Estimates from a network trained on simulations (not calculations).

Within ML-hybrid DFT (HSE06), calcium tungsten oxide (Ca3W2O9) [C2/c, No. 15] is found to have an optical dielectric constant of 4.23.

The (111) facet of Zr-Zn-Al compound Zr6ZnAl [Pm-3, No. 200] was studied in ML-DFT (r2SCAN), where its work function φ equals 3.48 eV.

Vac(Nd) in neodymium gallium oxide (Nd3GaO6) [Cmc2_1, No. 36] was studied in ML-r2SCAN with HSE06 band edges (remark: further charges may be stable; 4f levels left out), where its (0/-) level relative to the valence band maximum equals 1.44 eV.

1L-α-In2Se3 (octahedral indium down)/nickel(111) was studied in ML-r2SCAN+rVV10, where its unrelaxed W_sep equals 1.91 J/m².